Approximate values from a learned model for materials that may not exist (not first-principles results):

When S_i migration in spinel NiRh2S4 (path: the easiest) is calculated with ML-r2SCAN on a learned potential's paths, the diffusion energy barrier is 0.5 eV.
When a (7 1 0)-oriented surface of Pd9Au5 (C2/m, no. 12) is calculated with ML-DFT (r2SCAN), the r²SCAN ΔE_ads(F) is 0.4 eV.
We ran ML-DFT (r2SCAN) on Ag2NiVS4 (P-42m, no. 111) and found that its conduction-band effective mass is 7 m₀.
When CrFeNiIrRh4 (P-3m1) is calculated with ML-DFT (r2SCAN), the estimated energy band gap is 0.0 eV.
When an Os(0001) contact to ML WSSe (S side down) is calculated with ML-r2SCAN+rVV10, the unrelaxed work of adhesion is 1.4 J m⁻².
We ran ML-DFT (r2SCAN) on Cs2BeMoO4 (F-43m, no. 216) and found that its E_f is -2.0 eV atom⁻¹.
When La2SbO5 (P21) (at 300 K) is calculated with ML-DFT (r2SCAN), the lattice thermal conductivity κ_pure of isotopically pure material is 1.7 W m-1 K-1.
When a (1 1 0)-oriented surface of LaCoNi (Imma, no. 74) is calculated with ML-DFT (r2SCAN), the E_ads of NH3 (r2SCAN) is -0.9 eV.
We ran ML-DFT (r2SCAN) on the GaLa/a-HfO2 interface (remark: a learned potential made the glass) and found that its unrelaxed W_sep is 2.8 J m⁻².
When BeGaRhO4 (P4122, no. 91) is calculated with ML-DFT (r2SCAN) (remark: without LO-TO splitting), the maximum zone-center phonon frequency (no LO-TO splitting) is 789 1/cm.
We ran ML-DFT (r2SCAN) on a (1 0 1)-oriented surface of SrMgO2 (Pnma, no. 62) and found that its IP is 3.9 eV.
When Pm-3m CsPbCl3(100) on P63/mmc Ta4AlC3(0001) is calculated with ML-r2SCAN+rVV10 (remark: this method failed a lab check), the W_sep is 1.7 J m⁻².